Surrogate-model predictions

## θ-Al2O3, F on O's site next to K on Al's site
ML-HSE06 results
remark: shallow levels aren't counted
ε(+2/+1) above the valence band maximum: 0.12 eV

## hexagonal La2O3 (P-3m1), Ge on La's site next to interstitial Ni
ML-HSE06 results
remark: shallow levels aren't counted
ε(+3/+2) above the valence band maximum: 2.14 eV

## zircon-type HfSiO4, interstitial K paired with Sr on the Si sublattice at nearest-neighbour distance
ML-predicted HSE06 results
remark: shallow levels aren't counted
ε(-1/-3) − E_V: 6.88 eV

## wurtzite GaN, Cr_i defect immediately neighbouring a single C atom replacing N
estimated HSE06 results
remark: shallow levels aren't counted
transition level for +1/0 relative to the VBM: 2.44 eV

## bulk 2H-WS2, nearest-neighbor pair of a vacant sulfur site and silicon substituting for tungsten
ML-predicted HSE06 results
remark: shallow levels aren't counted
0/-1 charge-state transition energy above the VBM: 0.2 eV

## HfZrO4 (Pc), complex of Fe on the Zr site and an extra, interstitial H atom, an ordered alloy
ML-HSE06 results
remark: shallow levels aren't counted
transition level above valence band (0/-1): 2.85 eV

## zinc-blende ZnTe, nearest-neighbor pair of Sb replacing a Zn atom and a B atom occupying a Zn site
ML-estimated HSE06 results
remark: shallow levels aren't counted
transition level above valence band (+1/0): 1.06 eV

## 4H-SiC, In on C's site next to Mn on C's site
estimated HSE06 results
remark: shallow levels aren't counted
thermodynamic charge transition level (+2/+1) from the valence band: 0.91 eV

## monoclinic ZrO2 (P21/c), nearest-neighbour configuration of one Li atom in place of a host Zr atom and interstitial Cu
estimated HSE06 results
remark: shallow levels aren't counted
ε(-1/-2) referenced to the valence band edge: 3.27 eV

## 2H-AlN, Zr_Al substitutional defect directly beside a single P atom replacing Al
ML-estimated HSE06 results
remark: shallow levels aren't counted
transition level above valence band (+1/0): 4.29 eV

## diamond cubic Si, defect pair of Pt on a lattice site and an interstitial vanadium atom
estimated HSE06 results
remark: shallow levels aren't counted
(−/0) acceptor level above the valence band: 0.9 eV

## zinc-blende SiGe (F-43m), single N atom replacing Ge as a nearest neighbour of In substituting for Si, an ordered alloy
ML-estimated HSE06 results
remark: shallow levels aren't counted
ε(0/-1) referenced to the valence band edge: 0.86 eV